Estimates from a network trained on simulations for known or invented materials:

Compound & Symmetry & Functional & Remark & top zone-centre optical mode [cm⁻¹] \\
\hline
O9Ta2Zr2 & P2/m, monoclinic & ML-r²SCAN & without LO-TO splitting & 880 \\
BaLu2O4 & Pnma, orthorhombic & ML-r²SCAN & without LO-TO splitting & 585 \\
Mg2O4Sn & Cmc21, orthorhombic & ML-r2SCAN0 & without LO-TO splitting & 730 \\
CO4Ta & Immm, orthorhombic & ML-r²SCAN & without LO-TO splitting & 1433 \\